Surrogate-model predictions

* wurtzite ZnO, Li_Zn substitutional defect in the first coordination shell of the F interstitial: ML-estimated HSE06 binding energy (positive if they attract) (Li_Zn(-1) + F_i(-1) → Li_Zn–F_i(-2)) -0.25 eV
* theta-Al2O3, nearest-neighbor pair of interstitial F and a S_O substitution: ML-HSE06 binding energy, neutral complex from neutral partners 1.3 eV